# Surrogate-model predictions for materials that may not exist

ML-DFT-r2SCAN run on MgRu6Zr5 [Immm, no. 71] finished: formation energy per atom = -0.64 eV/atom
ML-DFT-r2SCAN run on B14MnSr [Imma, no. 74] finished: formation energy per atom = -0.26 eV/atom
ML-DFT-HSE06 run on AsBi3Cd6 [R-3, no. 148] finished: estimated VBM–CBM gap = 0.00 eV
ML-DFT-r2SCAN run on Li3Sc3Se8Zr [R-3m, no. 166] finished: estimated VBM–CBM gap = 1.21 eV